SnP3 contact on ZnSe(110) by ML-r2SCAN with HSE06 band edges (remark: this method failed a lab check) → electron barrier 1.06 eV
(1 1 2) LaFeIn4 surface (Cmcm) by ML-RPBE → adsorption energy of N by RPBE -0.46 eV
Hf solute in Au at 900 K by ML-r2SCAN → free energy of segregation to grain boundaries -0.15 eV
Ti3CrO6 (R-3) by ML-HSE06, on the structure from r2SCAN+U → electronic permittivity 7.00